Within ML-DFT-r2SCAN, Ag2BiF5 (space group Cmcm) is found to have a m_h of 5.0 m₀.
Within ML-DFT-r2SCAN, a (010)-oriented surface of V2Pd3 (space group #63) is found to have an electron work function of 4.55 eV.
Within ML-DFT-r2SCAN, ZnLaAlZrN4 (space group #63) is found to have a shear modulus of 95 GPa.
amorphous As58La42 oxynitride with 20% N was studied in ML-DFT-r2SCAN (remark: a learned potential made the glass), where its formation energy E_f equals -2.35 eV per atom.
Within ML-r2SCAN with HSE06 band edges, the point defect O_Cl in Pb2SbO2(SO3)2Cl (space group #4) (remark: further charges may be stable) is found to have an ε(0/-) − E_v of 1.22 eV.
Within ML-r2SCAN+rVV10, amorphous Si22.8La12.4Ca4.8O42N18 (remark: a learned potential made the glass) is found to have a Young's modulus (Y) of 94 GPa.
Within ML-r2SCAN+rVV10 with HSE06 band edges, Cu3Au(111)/BeO(10−10) is found to have an electron barrier height of 5.48 eV.
the interface of In0.0625Al0.875Ga0.0625N with In0.1875Al0.4375Ga0.375N, pseudomorphic on GaN(0001) was studied in ML-HSE06+SOC (remark: this method failed a lab check), where its VBO (first layer − the second layer) equals -0.43 eV.